Surrogate-model predictions

| compound | space group | system | method | remark | result |
|---|---|---|---|---|---|
| wurtzite AlN | P63mc | Cl at a N site next to substitutional Sn on the Al sublattice | estimated HSE06 | shallow levels aren't counted | energy of the +3/+1 transition above the valence band top 2.77 eV |
| θ-Al2O3 | - | P occupying one O site directly beside Mg at a site normally held by Al | ML-estimated HSE06 | shallow levels aren't counted | ε(-1/-2) referenced to the valence band edge 3.89 eV |
| HfO2 | Pca21 | W_Hf-W_Hf pair | ML-predicted HSE06 | shallow levels aren't counted | transition level above valence band (-1/-2) 4.82 eV |
| wurtzite GaN | P63mc | complex of iron replacing a gallium atom and interstitial gallium | ML-predicted HSE06 | shallow levels aren't counted | E(+2/0) − E_VBM 2.62 eV |
| beta-Ga2O3 | C2/m | Mo on Ga's site next to Si on Ga's site | ML-HSE06 | shallow levels aren't counted | transition level for +2/+1 relative to the VBM 2.81 eV |
| zinc-blende InP | - | Ga on P's site next to Hf on In's site | ML-estimated HSE06 | shallow levels aren't counted | transition level above valence band (+2/+1) 0.18 eV |
| monoclinic ZrO2 | - | interstitial F next to interstitial Na | ML-HSE06 | shallow levels aren't counted | energy of the +1/0 transition above the valence band top 1.11 eV |
| β-Si3N4 | - | 1NN complex of a single Cr interstitial with substitutional Lu on the Si site | estimated HSE06 | shallow levels aren't counted | transition level above valence band (+2/+1) 0.71 eV |
| α-quartz SiO2 | - | single C atom replacing Si and Ag on the Si sublattice side by side | estimated HSE06 | shallow levels aren't counted | 0/-1 level, VBM-referenced 1.95 eV |
| zinc-blende GaAs | - | Li substituting for Ga paired with substitutional Si on the As sublattice | ML-estimated HSE06 | shallow levels aren't counted | -1/-2 level relative to the VBM 0.73 eV |
| 4H-SiC | - | Pt on Si's site next to interstitial Li | surrogate HSE06 | shallow levels aren't counted | location of ε(-1/-2) above the valence band edge 2.58 eV |
| rhombohedral perovskite LaAlO3 | - | first-neighbour pair formed by Ta substituting for La and a single Hf atom replacing Al | ML-predicted HSE06 | shallow levels aren't counted | ε(0/-1) above the valence band maximum 5.02 eV |
| hexagonal La2O3 | - | Nb-on-La substitution as a nearest neighbour of one La atom in place of a host O atom | ML-predicted HSE06 | shallow levels aren't counted | energy of the -1/-2 transition above the valence band top 4.88 eV |
| wurtzite ZnO | - | tantalum at a zinc site next to a Mn_i interstitial | ML-HSE06 | shallow levels aren't counted | position of the +2/+1 level above the VBM 2.19 eV |
| HfZrO4 | Pc | substitutional S on the O site directly beside interstitial C, an ordered alloy | ML-predicted HSE06 | shallow levels aren't counted | 0/-2 level relative to the VBM 3.78 eV |